Machine-learning estimates, not calculations

[surrogate r2SCAN+rVV10] cubic YRh₂ (111) on cubic VRh₃ (111): work per unit area to separate the interface into two free surfaces = 4 J m-2
[surrogate r2SCAN+rVV10] Pt(001) on ZrO2(210) (polar orthorhombic hafnia structure) (remark: this method failed a lab check: a work of adhesion's change between two substrates): reversible work per unit area to separate the interface into two free surfaces = 1.7 J m-2